ML-r2SCAN predicts that hexagonal Sr3InN3 (space group P63/m, No. 176) has a c-axis electron effective mass of 0.234 m0.
ML-r2SCAN predicts that hexagonal TiWIr2B2 (space group P-62m, No. 189) has a spin polarization P at the Fermi energy of 8 %.